Surrogate-model predictions (not simulated directly)

When a (1-12)-oriented surface of Ca1 Cd1 Ga12 Ge2 O21 (P-1) (from the bulk band edges) is calculated with ML-hybrid DFT (HSE06), the electron affinity is 3.28 eV. When the (001) surface of K3NaP2O7 (C2221) (from the bulk band edges) is calculated with ML-hybrid DFT (HSE06), the electron affinity is -0.64 eV. When a (101)-oriented surface of strontium copper oxide (SrCu$_{2}$O$_{2}$) (I4/mmm) (from the bulk band edges) is calculated with ML-hybrid DFT (HSE06), the electron affinity is 1.08 eV. We ran ML-hybrid DFT (HSE06) on a (010)-oriented surface of Al3 B4 Fe1 O12 (P-1) (from the bulk band edges) and found that its electron affinity is 5.17 eV. When a (01-12)-oriented surface of zinc manganese indium sulfide (ZnMnIn$_{4}$S$_{8}$) (R-3c) (from the bulk band edges) is calculated with ML-hybrid DFT (HSE06), the electron affinity is 4.74 eV. When a (001)-oriented surface of silver lead iodide (AgPbI$_{3}$) (Cmcm) (from the bulk band edges) is calculated with ML-r²SCAN+rVV10, the electron affinity is 3.86 eV. When a (101)-oriented surface of cesium titanium oxide (Cs$_{4}$Ti$_{5}$O$_{12}$) (C2/c) (from the bulk band edges) is calculated with ML-DFT (r2SCAN), the electron affinity is 1.45 eV. We ran ML-r²SCAN+rVV10 on a (111)-oriented surface of Br7 Fr1 Ge2 Sr1 (Fmm2) (from the bulk band edges) and found that its electron affinity is 3.55 eV. When a (31-1)-oriented surface of La1 O19 Sb3 Ta1 V3 (C2/c) (from the bulk band edges) is calculated with ML-hybrid DFT (HSE06), the electron affinity is 4.97 eV. When a (101)-oriented surface of Ge1 S2 (I-42d) (from the bulk band edges) is calculated with ML-hybrid DFT (HSE06), the electron affinity is 3.55 eV. We ran ML-r²SCAN+U on a (11-20)-oriented surface of actinium cobalt iron oxide (Ac$_{2}$CoFeO$_{6}$) (R-3) (from the bulk band edges) and found that its electron affinity is 4.03 eV. We ran ML-DFT (r2SCAN) on a (111)-oriented surface of strontium lead oxide (Sr$_{26}$PbO$_{27}$) (Fm-3m) (from the bulk band edges) and found that its electron affinity is 0.11 eV. When a (0001)-oriented surface of iron molybdenum fluoride (FeMoF$_{6}$) (R-3) (from the bulk band edges) is calculated with ML-r²SCAN+U, the electron affinity is 6.18 eV. We ran ML-DFT (r2SCAN) on a (11-2)-oriented surface of Fe2 O3 S1 (Pm) (from the bulk band edges) and found that its electron affinity is 3.91 eV. We ran ML-r²SCAN+U on a (10-10)-oriented surface of Ca6 O9 P2 Si1 (P-3m1) (from the bulk band edges) and found that its electron affinity is 1.05 eV. We ran ML-hybrid DFT (HSE06) on a (001)-oriented surface of rubidium zinc scandium selenide (RbZnScSe$_{3}$) (Cmcm) (from the bulk band edges) and found that its electron affinity is 2.53 eV. We ran ML-hybrid DFT (HSE06) on a (001)-oriented surface of cesium titanium oxide (Cs$_{6}$Ti$_{2}$O$_{7}$) (P2$_{1}$/c) (from the bulk band edges) and found that its electron affinity is -0.56 eV. When a (100)-oriented surface of silver cadmium gallium telluride (AgCd$_{2}$GaTe$_{4}$) (Pmn2$_{1}$) (from the bulk band edges) is calculated with ML-hybrid DFT (HSE06), the electron affinity is 4.07 eV. We ran ML-DFT (r2SCAN) on a (210)-oriented surface of iron yttrium fluoride (FeYF$_{6}$) (Fm-3m) (from the bulk band edges) and found that its electron affinity is 5.75 eV. We ran ML-hybrid DFT (HSE06) on a (101)-oriented surface of cesium silver neptunium selenide (CsAgNpSe$_{3}$) (Cmcm) (from the bulk band edges) and found that its electron affinity is 3.73 eV. When a (10-1)-oriented surface of NaSH·H$_{2}$O (C2/m) (from the bulk band edges) is calculated with ML-hybrid DFT (HSE06), the electron affinity is 1.33 eV. When a (010)-oriented surface of copper tantalum oxide (Cu$_{2}$Ta$_{8}$O$_{21}$) (C2/m) (from the bulk band edges) is calculated with ML-DFT (r2SCAN), the electron affinity is 4.53 eV. When a (110)-oriented surface of niobium vanadium silver oxide (NbVAg$_{2}$O$_{6}$) (Cc) (from the bulk band edges) is calculated with ML-DFT (r2SCAN), the electron affinity is 4.55 eV. When a (010)-oriented surface of Ag1 Ga1 Se1 Te1 (Cc) (from the bulk band edges) is calculated with ML-DFT (r2SCAN), the electron affinity is 4.51 eV. We ran ML-hybrid DFT (HSE06) on a (120)-oriented surface of strontium thallium sulfide (SrTl$_{2}$S$_{4}$) (P2$_{1}$/c) (from the bulk band edges) and found that its electron affinity is 4.07 eV. When a (110)-oriented surface of nickel niobium oxide (Ni$_{2}$Nb$_{2}$O$_{7}$) (P1) (from the bulk band edges) is calculated with ML-hybrid DFT (HSE06), the electron affinity is 4.00 eV. We ran ML-DFT (r2SCAN) on a (10-12)-oriented surface of magnesium zinc phosphide (MgZn$_{2}$P$_{2}$) (P-3m1) (from the bulk band edges) and found that its electron affinity is 3.30 eV. We ran ML-DFT (r2SCAN) on a (10-2)-oriented surface of Ag3 C6 N6 Ru1 (P2$_{1}$) (from the bulk band edges) and found that its electron affinity is 4.97 eV. When a (11-20)-oriented surface of magnesium samarium yttrium oxide (Mg$_{2}$SmYO$_{5}$) (P6$_{3}$/mmc) (from the bulk band edges) is calculated with ML-hybrid DFT (HSE06) (remark: 4f levels left out), the electron affinity is 1.12 eV. We ran ML-r²SCAN+rVV10 on a (310)-oriented surface of Ca3 F3 P1 (I4$_{1}$32) (from the bulk band edges) and found that its electron affinity is 1.19 eV. We ran ML-DFT (r2SCAN) on a (011)-oriented surface of K2 S2 Se3 Th1 Zn2 (Cmcm) (from the bulk band edges) and found that its electron affinity is 3.05 eV. When a (001)-oriented surface of Cs1 H1 O5 P2 (Pnma) (from the bulk band edges) is calculated with ML-DFT (r2SCAN), the electron affinity is 0.80 eV.